compound & space group & system & theory & remark & result \\
\hline
Ba2GeO4 & Fddd & interstitial O & ML-r2SCAN with HSE06 band edges & further charges may be stable & transition level above valence band (0/-1) 2.75 eV \\
trigonal Mg₂CdTe₃ (101̄2) surface & P3̄m1 & - & ML-RPBE & - & adsorption energy of H by RPBE 1.02 eV \\